Estimates from a network trained on simulations for possibly hypothetical materials (not first-principles results).

* CdSnP2(100) [I-42d]/BaO(100) [Fm-3m] interface: ML-r2SCAN+rVV10 with HSE06 band edges valence band offset ΔEv (positive if lower in BaO) 1.45 eV
* rhombohedral Ni3Al2O6 (R-3m, #166): ML-r2SCAN+U+rVV10 bulk modulus 197 GPa